ML-r2SCAN+rVV10 with HSE06 band edges predicts that a Ti$_{2}$CCl$_{2}$ contact to single-layer WSSe (S side down) (remark: this method failed a lab check) has an n-type Schottky barrier height of 0.72 eV. ML-r2SCAN predicts that U$_{3}$FeNiGe$_{7}$ (space group P-6m2) has a predicted band gap E$_{g}$ of 0.00 eV. ML-HSE06 predicts that K$_{5}$YO$_{4}$ (space group Cc) has a predicted band gap E$_{g}$ of 3.28 eV. ML-r2SCAN+rVV10 predicts that a cubic BaF$_{2}$(111)/cubic ZnSe(100) stack (remark: this method failed a lab check) has a work of separation of 0.54 J/m^2.